Task: estimate the ML-r²SCAN+rVV10 with HSE06 band edges result for MoSSe monolayer (S side down) in contact with Ga(010) (remark: this method failed a lab check).
Answer: barrier height Φ$_{Bn}$ 0.42 eV

Q: What does ML-r²SCAN+rVV10 with HSE06 band edges give for GeSe monolayer in contact with Cu(110) (remark: this method failed a lab check)?
A: The barrier height Φ$_{Bn}$ is 0.86 eV.

Q: What does ML-r²SCAN+rVV10 with HSE06 band edges give for MoS$_2$ monolayer in contact with Cu(110) (remark: this method failed a lab check)?
A: The barrier height Φ$_{Bn}$ is 0.49 eV.

Task: estimate the ML-r²SCAN+rVV10 with HSE06 band edges result for PtSe$_2$ monolayer in contact with Ru(11-20) (remark: this method failed a lab check).
Answer: barrier height Φ$_{Bn}$ 1.53 eV

Q: What does ML-r²SCAN+rVV10 with HSE06 band edges give for Bi$_2$Te$_3$ monolayer in contact with RuAl(110) (remark: this method failed a lab check)?
A: The barrier height Φ$_{Bn}$ is -0.53 eV.

Q: What does ML-r²SCAN+rVV10 with HSE06 band edges give for MoSi$_2$N$_4$ monolayer in contact with Ca$_2$N (remark: this method failed a lab check)?
A: The barrier height Φ$_{Bn}$ is -0.19 eV.

Q: What does ML-r²SCAN+rVV10 with HSE06 band edges give for monolayer MoSi2N4 on Sn(100) (remark: this method failed a lab check)?
A: The barrier height Φ$_{Bn}$ is 0.44 eV.

Q: What does ML-r²SCAN+rVV10 with HSE06 band edges give for SnO monolayer in contact with graphite (remark: this method failed a lab check)?
A: The barrier height Φ$_{Bn}$ is 2.38 eV.

Task: estimate the ML-r²SCAN+rVV10 with HSE06 band edges result for monolayer PtSe2 on NbSe2 (remark: this method failed a lab check).
Answer: barrier height Φ$_{Bn}$ 1.34 eV

Task: estimate the ML-r²SCAN+rVV10 with HSE06 band edges result for MoSSe monolayer (S side down) in contact with Ti$_3$C$_2$Cl$_2$ (remark: this method failed a lab check).
Answer: barrier height Φ$_{Bn}$ 0.31 eV

Q: What does ML-r²SCAN+rVV10 with HSE06 band edges give for SnSe monolayer in contact with As(01-12) (remark: this method failed a lab check)?
A: The barrier height Φ$_{Bn}$ is 1.02 eV.

Task: estimate the ML-r²SCAN+rVV10 with HSE06 band edges result for monolayer SnS2 on Cd(10-10) (remark: this method failed a lab check).
Answer: barrier height Φ$_{Bn}$ 0.14 eV

Q: What does ML-r²SCAN+rVV10 with HSE06 band edges give for monolayer α-In2Se3 (tetrahedral In down) on IrO2(110) (remark: this method failed a lab check)?
A: The barrier height Φ$_{Bn}$ is 0.74 eV.

Task: estimate the ML-r²SCAN+rVV10 with HSE06 band edges result for PtTe$_2$ monolayer in contact with Pt$_3$Sn(111) (remark: this method failed a lab check).
Answer: barrier height Φ$_{Bn}$ 0.86 eV

Q: What does ML-r²SCAN+rVV10 with HSE06 band edges give for PtTe$_2$ monolayer in contact with Sn(100) (remark: this method failed a lab check)?
A: The barrier height Φ$_{Bn}$ is 0.68 eV.

Q: What does ML-r²SCAN+rVV10 with HSE06 band edges give for ZrS$_2$ monolayer in contact with 1T-TaS$_2$ (remark: this method failed a lab check)?
A: The barrier height Φ$_{Bn}$ is 0.35 eV.

Task: estimate the ML-r²SCAN+rVV10 with HSE06 band edges result for monolayer BiOBr on VTe2 (remark: this method failed a lab check).
Answer: barrier height Φ$_{Bn}$ -0.01 eV

Task: estimate the ML-r²SCAN+rVV10 with HSE06 band edges result for GeS monolayer in contact with Ru(11-20) (remark: this method failed a lab check).
Answer: barrier height Φ$_{Bn}$ 0.91 eV

Q: What does ML-r²SCAN+rVV10 with HSE06 band edges give for antimonene monolayer in contact with Ta(100) (remark: this method failed a lab check)?
A: The barrier height Φ$_{Bn}$ is 1.18 eV.

Task: estimate the ML-r²SCAN+rVV10 with HSE06 band edges result for monolayer HfSe2 on TiS2 (remark: this method failed a lab check).
Answer: barrier height Φ$_{Bn}$ 1.03 eV

Q: What does ML-r²SCAN+rVV10 with HSE06 band edges give for monolayer WSe2 on In(001) (remark: this method failed a lab check)?
A: The barrier height Φ$_{Bn}$ is 0.67 eV.

Q: What does ML-r²SCAN+rVV10 with HSE06 band edges give for BiOI monolayer in contact with NbS$_2$ (remark: this method failed a lab check)?
A: The barrier height Φ$_{Bn}$ is 1.31 eV.

Task: estimate the ML-r²SCAN+rVV10 with HSE06 band edges result for monolayer PdS2 on Sb(01-12) (remark: this method failed a lab check).
Answer: barrier height Φ$_{Bn}$ 0.48 eV

Task: estimate the ML-r²SCAN+rVV10 with HSE06 band edges result for MoTe$_2$ monolayer in contact with Cu$_3$Au(111) (remark: this method failed a lab check).
Answer: barrier height Φ$_{Bn}$ 0.54 eV